Surrogate-model predictions

Within surrogate DFT-HSE06, the O–K complex (O_i–K_i) in c-indium sesquioxide (remark: shallow levels aren't counted) is found to have a (+2/+1) thermodynamic transition level below the conduction band edge of 2.04 eV. The Sc–Li complex (Sc_Zn–Li_In) in IGZO (InGaZnO4) (space group P2/m) (an ordered alloy) was studied in ML-estimated DFT-HSE06 (remark: shallow levels aren't counted), where its (+1/0) thermodynamic transition level below the conduction band edge equals 2.55 eV. Within ML-predicted DFT-HSE06, the F–Cd complex (F_O–Cd_La) in rhombohedral lanthanum aluminum oxide (remark: shallow levels aren't counted) is found to have a (+1/0) thermodynamic transition level below the conduction band edge of 4.95 eV. The Ni–Pt complex (Ni_i–Pt_C) in carbon (C) (space group Fd-3m) was studied in surrogate DFT-HSE06 (remark: shallow levels aren't counted), where its (+2/+1) thermodynamic transition level below the conduction band edge equals 5.22 eV. Within ML-estimated DFT-HSE06, the Na–Ga complex (Na_Si–Ga_Si) in β-silicon nitride (remark: shallow levels aren't counted) is found to have a (-1/-2) thermodynamic transition level below the conduction band edge of 4.18 eV. Within ML-predicted DFT-HSE06, the vanadium interstitial complexed with Sn substituting for C in 4H-silicon carbide (remark: shallow levels aren't counted) is found to have a (+2/+1) thermodynamic transition level below the conduction band edge of 1.63 eV. Within ML-DFT-HSE06, the N–Ga complex (N_i–Ga_Si) in zinc-blende Si0.5Ge0.5 (an ordered alloy) (remark: shallow levels aren't counted) is found to have a (-1/-2) thermodynamic transition level below the conduction band edge of 0.09 eV. Within ML-estimated DFT-HSE06, the S–O complex (S_O–O_Zn) in wurtzite zinc(II) oxide (remark: shallow levels aren't counted) is found to have a (-1/-2) thermodynamic transition level below the conduction band edge of 0.05 eV. The Li–Sr complex (Li_i–Sr_Mg) in magnesia (MgO) (space group Fm-3m) was studied in surrogate DFT-HSE06 (remark: shallow levels aren't counted), where its (+1/-1) thermodynamic transition level below the conduction band edge equals 0.03 eV. The vacancy–Hf complex (V_N–Hf_B) in hexagonal boron nitride was studied in ML-DFT-HSE06 (remark: shallow levels aren't counted), where its (0/-1) thermodynamic transition level below the conduction band edge equals 1.04 eV. Within ML-DFT-HSE06, the P–C complex (P_O–C_O) in α-quartz silicon dioxide (remark: shallow levels aren't counted) is found to have a (+3/+2) thermodynamic transition level below the conduction band edge of 7.33 eV. The Ni–La complex (Ni_Zr–La_Zr) in monoclinic zirconium oxide was studied in ML-predicted DFT-HSE06 (remark: shallow levels aren't counted), where its (+1/0) thermodynamic transition level below the conduction band edge equals 4.76 eV. Within surrogate DFT-HSE06, a vacancy of O next to interstitial Cl in α-quartz GeO2 (space group P3121) (remark: shallow levels aren't counted) is found to have a (0/-1) thermodynamic transition level below the conduction band edge of 1.21 eV. Within ML-DFT-HSE06, the Ga–Al complex (Ga_P–Al_In) in zinc-blende indium(III) phosphide (space group F-43m) (remark: shallow levels aren't counted) is found to have a (+2/+1) thermodynamic transition level below the conduction band edge of 1.28 eV. The Mn–Pt complex (Mn_i–Pt_Si) in diamond cubic silicon was studied in ML-DFT-HSE06 (remark: shallow levels aren't counted), where its (+1/0) thermodynamic transition level below the conduction band edge equals 0.47 eV. The H–vacancy complex (H_i–V_Si) in disilicon dinitride oxide (Si2N2O) (space group Cmc2_1) was studied in estimated DFT-HSE06 (remark: shallow levels aren't counted), where its (-2/-3) thermodynamic transition level below the conduction band edge equals 2.48 eV. Within ML-predicted DFT-HSE06, the Sr–Li complex (Sr_Zn–Li_Zn) in sphalerite zinc telluride (remark: shallow levels aren't counted) is found to have a (0/-1) thermodynamic transition level below the conduction band edge of 2.15 eV. Within ML-DFT-HSE06, the Ba–As complex (Ba_Hf–As_O) in baddeleyite-type hafnium dioxide (remark: shallow levels aren't counted) is found to have a (+1/-1) thermodynamic transition level below the conduction band edge of 2.97 eV. Mo on Ga's site next to Sn on Ga's site in zinc-blende GaAs (space group F-43m) was studied in ML-predicted DFT-HSE06 (remark: shallow levels aren't counted), where its (+2/+1) thermodynamic transition level below the conduction band edge equals 0.83 eV. The Fe–Fe complex (Fe_Al–Fe_Al) in α-aluminium oxide was studied in ML-DFT-HSE06 (remark: shallow levels aren't counted), where its (-3/-4) thermodynamic transition level below the conduction band edge equals 0.14 eV. The H–Ti complex (H_i–Ti_Ga) in β-gallia was studied in estimated DFT-HSE06 (remark: shallow levels aren't counted), where its (+2/+1) thermodynamic transition level below the conduction band edge equals 1.06 eV. Within ML-predicted DFT-HSE06, the Mo–Ag complex (Mo_Sn–Ag_Sn) in rutile stannic oxide (space group P4_2/mnm) (remark: shallow levels aren't counted) is found to have a (+2/+1) thermodynamic transition level below the conduction band edge of 2.67 eV. Within estimated DFT-HSE06, the Nb–B complex (Nb_Si–B_Si) in hafnium orthosilicate (HfSiO4) (space group I4_1/amd) (remark: shallow levels aren't counted) is found to have a (0/-1) thermodynamic transition level below the conduction band edge of 2.28 eV. W on Ga's site next to Y on Ga's site in wurtzite GaN (space group P63mc) was studied in ML-estimated DFT-HSE06 (remark: shallow levels aren't counted), where its (+2/+1) thermodynamic transition level below the conduction band edge equals 1.32 eV. The Fe–As complex (Fe_i–As_N) in 2H-aluminum nitride was studied in ML-predicted DFT-HSE06 (remark: shallow levels aren't counted), where its (+2/+1) thermodynamic transition level below the conduction band edge equals 3.99 eV. Within ML-predicted DFT-HSE06, W on Si's site next to interstitial Li in ZrSiO4 (space group I41/amd) (remark: shallow levels aren't counted) is found to have a (+2/+1) thermodynamic transition level below the conduction band edge of 2.73 eV. The K–vacancy complex (K_i–V_O) in hexagonal lanthanum(III) oxide was studied in ML-DFT-HSE06 (remark: shallow levels aren't counted), where its (-2/-3) thermodynamic transition level below the conduction band edge equals 0 eV. Within ML-estimated DFT-HSE06, the W–Hf complex (W_Y–Hf_Y) in cubic yttrium(III) oxide (space group Ia-3) (remark: shallow levels aren't counted) is found to have a (0/-1) thermodynamic transition level below the conduction band edge of 0.68 eV.